These calculated values have been blurred a little, so none is exact.

The approximate DFT (r2SCAN) interface segregation energy E_seg with respect to bulk Ge for P substituting for Ge at the interface between GaAs and the Ge(001) substrate (0.78×10¹⁴ per cm²) is about -0.19 eV.
At the approximate hybrid DFT (HSE06) level, the energy barrier for three-dimensional migration for diffusion of interstitial sodium in zinc blende CdTe (+1 charge state) is about 0.79 eV.
As for the Li_Zn-Zn_Ga complex in indium gallium zinc oxide (InGaZnO4) (P2/m, an ordered alloy), the binding energy Eb for (Li_Zn–Zn_Ga)^-2 formed from Li_Zn^-1 + Zn_Ga^-1 (positive = bound) with approximate hybrid DFT (HSE06) comes out at -0.70 eV.
For F on O's site next to Ge on Al's site in alpha-Al2O3 (R-3c) (remark: some electrons of F_O–Ge_Al(-3) may be the host's own), the approximate hybrid DFT (HSE06) (0/-3) transition level above the valence band is 7.3 eV.
What does approximate DFT (r2SCAN) give for the (+1/0) donor level above the valence band of B on Si's site next to C on O's site in α-quartz SiO2 (P3221)? about 2.7 eV.
Next is the Si_Y-Zr_Y complex in C-type Y2O3, where approximate hybrid DFT (HSE06) puts the binding energy Eb for (Si_Y–Zr_Y)^+3 formed from Si_Y^+2 + Zr_Y^+1 (positive = bound) at about -0.02 eV.
With exchange and correlation described by approximate hybrid DFT (HSE06), the binding energy Eb for Fermi level at the valence band maximum (positive = bound) for As on N's site next to Mg on Ga's site in wurtzite GaN (P63mc) (remark: As_N–Mg_Ga(+3) has rearranged away from the named sites; As_N–Mg_Ga can rearrange into a lower defect) is 1.96 eV.
Going by approximate r²SCAN (VASP, relaxed, cells: 2), the shift in the Schottky barrier for electrons for P for Si in plane 2 (site 4, with 1 Ti and 4 Si as neighbours) at a contact of amorphous Ti0.33Si0.67 on Si, sample 2 should be -0.19 eV.
Next is substitutional S on the N site at the In0.25Ga0.75N/GaN(0001) interface (0.95×10¹⁴ per cm²), where approximate DFT (r2SCAN) puts the interfacial segregation energy relative to bulk In0.25Ga0.75N at about -0.2 eV.
The approximate DFT (r2SCAN) number for the migration barrier along [1 1 0] of diffusion of interstitial fluorine in rutile SnO2 (+1 charge state) is 1.67 eV.
Approximate LDA (VASP, on a learned potential's structure) puts the ΔE_seg per defect for a Σ3(111) grain boundary in Mo with S for its tight atom at about -2.19 eV.
The approximate DFT (r2SCAN) functional places the E_rel (lowest found at r = 4.43 Å, q = -3, zero at the nearest pair) for C on O's site next to La on Hf's site in HfZrO4 (Pc, an ordered alloy) at -0.40 eV.
